Estimates for ideal, clean interfaces

Pnnm CuSe2(010) on I4/mcm Ba3SiO5(112)
functional: ML-predicted r²SCAN+rVV10
remark: this method failed a lab check: work of separation
work of separation: 0.51 J/m²

film of orthorhombic RuAs2 (001) on orthorhombic BaPdS2 (110)
functional: ML-predicted r²SCAN+rVV10
work of separation: 1.19 J/m²

Pt (111)/N-terminated Ti3AlN (111)
functional: ML-predicted r²SCAN+rVV10
remark: this method has passed no lab check, and failed one on pairs that react
work of separation: 4.1 J/m²

Cmcm ScGe(010) on Pbam Ti9Se2(010)
functional: ML-predicted r²SCAN+rVV10
work of separation: 1.93 J/m²

film of hexagonal Ru7B3 (11-20) on rhombohedral RbTbSe2 (10-14)
functional: ML-predicted r²SCAN+rVV10
remark: this method failed a lab check: work of separation
work of separation: 1.56 J/m²

film of cubic HoTl (110) on cubic BN (110)
functional: ML-predicted r²SCAN+rVV10
remark: this method failed a lab check: work of separation
work of separation: 1.61 J/m²

film of tetragonal Pd4Se (100) on monoclinic CuAl (10-1)
functional: ML-predicted r²SCAN+rVV10
work of separation: 4.18 J/m²

film of tetragonal RuO2 (101) on cubic NbC (100)
functional: ML-predicted r²SCAN+rVV10
work of separation: 1.62 J/m²

R-3m PdCoO2(0001) on Im-3m V(100)
functional: ML-predicted r²SCAN+rVV10
work of separation: 5.52 J/m²

film of hexagonal Hf (0001) on orthorhombic YScO3 (001)
functional: ML-predicted r²SCAN+rVV10
remark: this method failed a lab check: work of separation
work of separation: 2.49 J/m²

Fm-3m Al(100) on Pnma NiGe(101)
functional: ML-predicted r²SCAN+rVV10
work of separation: 2.75 J/m²

film of orthorhombic CaSO4 (100) on trigonal La2O3 (01-11)
functional: ML-predicted r²SCAN+rVV10
work of separation: 0.58 J/m²

film of cubic CaS (100) on orthorhombic BaZnOS (010)
functional: ML-predicted r²SCAN+rVV10
work of separation: 0.51 J/m²

I4/mcm Co2B(101) on C2/m TaAs2(20-1)
functional: ML-predicted r²SCAN+rVV10
work of separation: 2.78 J/m²

film of rhombohedral RbLuO2 (0001) on orthorhombic Na2S5 (110)
functional: ML-predicted r²SCAN+rVV10
work of separation: 0.42 J/m²

film of cubic ScNiBi (110) on rhombohedral ScCl3 (0001)
functional: ML-predicted r²SCAN+rVV10
work of separation: 0.31 J/m²

film of cubic SrTl (110) on hexagonal Ti3Se4 (10-10)
functional: ML-predicted r²SCAN+rVV10
work of separation: 1.1 J/m²

Ir (001)/Mo2C (111)
functional: ML-predicted r²SCAN+rVV10
remark: this method has passed no lab check, and failed one on pairs that react
work of separation: 4.63 J/m²

film of cubic KTaO3 (100) on cubic TlBr (100)
functional: ML-predicted r²SCAN+rVV10
work of separation: 0.6 J/m²

film of cubic Co2MnSi (110) on cubic ZnS (110)
functional: ML-predicted r²SCAN+rVV10
remark: this method failed a lab check: work of separation
work of separation: 1.33 J/m²

film of orthorhombic Pd7Se4 (010) on cubic Pd (100)
functional: ML-predicted r²SCAN+rVV10
work of separation: 2.6 J/m²

film of orthorhombic MoP2 (010) on orthorhombic Nb2C (201)
functional: ML-predicted r²SCAN+rVV10
work of separation: 3.68 J/m²

film of tetragonal PaAs2 (001) on orthorhombic YGe3 (010)
functional: ML-predicted r²SCAN+rVV10
work of separation: 1.85 J/m²

film of cubic AlP (100) on cubic Li2S (110)
functional: ML-predicted r²SCAN+rVV10
work of separation: 1.05 J/m²

film of trigonal Ta2C (0001) on tetragonal BaNb7O9 (001)
functional: ML-predicted r²SCAN+rVV10
work of separation: 2.01 J/m²

film of cubic Li (110) on tetragonal V3B2 (201)
functional: ML-predicted r²SCAN+rVV10
work of separation: 2.17 J/m²

film of tetragonal TiAl3 (001) on monoclinic AlGa3N4 (010) [wurtzite (11-20)]
functional: ML-predicted r²SCAN+rVV10
remark: this method failed a lab check: work of separation
work of separation: 3.04 J/m²

P6/mmm HfB2(11-20) on Pm-3m CoGa(111)
functional: ML-predicted r²SCAN+rVV10
work of separation: 4.52 J/m²

film of cubic Ag (110) on trigonal Zr5Te6 (10-11)
functional: ML-predicted r²SCAN+rVV10
work of separation: 1.14 J/m²

film of cubic Cu2O (110) on hexagonal WSe2 (0001)
functional: ML-predicted r²SCAN+rVV10
work of separation: 0.83 J/m²

film of orthorhombic BaCeO3 (010) on cubic K2O (110)
functional: ML-predicted r²SCAN+rVV10
work of separation: 1.27 J/m²

film of rhombohedral RbSmO2 (10-14) on rhombohedral CaCN2 (01-12)
functional: ML-predicted r²SCAN+rVV10
work of separation: 0.77 J/m²